Surrogate-model predictions

{"compound": "Fm-3m Th(111) on P63/mmc VP(10-10)", "method": "ML-estimated r²SCAN+rVV10", "interfacial work of separation [J m⁻²]": 2.89}
{"compound": "α2-Ti3Al (0001)/rhombohedral Bi3Se4 (0001) junction", "method": "ML-estimated r²SCAN+rVV10", "interfacial work of separation [J m⁻²]": 2.79}